compound & space group & case & method & surface energy [J/m²] \\
\hline
cubic strontium hafnium oxide (100) & Pm-3m & - & ML-r²SCAN & 1.25 \\
cubic IrLiK$_{2}$F$_{6}$ (111) & Fm-3m & - & ML-r²SCAN & 0.52 \\
monoclinic Sn$_{2}$In$_{5}$O$_{12}$ (001) & C2/m & - & ML-r²SCAN & 0.85 \\
tetragonal MoW$_{5}$Nb$_{4}$ (210) & P4/mmm & - & ML-r²SCAN & 3.38 \\
rhombohedral As$_{4}$Te$_{3}$ (10-17) & R-3m & - & ML-r2SCAN+rVV10 & 0.38 \\
SnGe6Si & I-42m & (110) surface & ML-r²SCAN & 1.11 \\
monoclinic TaCrSr$_{2}$O$_{6}$ (100) & C2/m & - & ML-r2SCAN+U & 1.53 \\
cubic SnIrHf (111) & F-43m & - & ML-r²SCAN & 1.53 \\
orthorhombic HfInCuS$_{4}$ (121) & Imma & - & ML-r2SCAN+rVV10 & 0.72 \\
Ni3PtZnGa3 & P4mm & (103) surface & ML-r²SCAN & 1.23 \\
orthorhombic Na$_{3}$LiO$_{2}$ (100) & Ibam & - & ML-r²SCAN & 0.61 \\
Cu3In5As2Te6 & I-43m & (110) surface & ML-r2SCAN+rVV10 & 0.52 \\
SrOsO3 & Pnma & (010) surface & ML-r²SCAN & 1.30 \\
triclinic ZnNi$_{8}$ (104) & P-1 & - & ML-r²SCAN & 2.00 \\
rhombohedral W$_{3}$Ti$_{5}$C$_{8}$ (01-12) & R-3m & - & ML-r²SCAN & 1.82 \\
orthorhombic PdRa$_{2}$S$_{3}$ (031) & Immm & - & ML-r2SCAN+rVV10 & 0.63 \\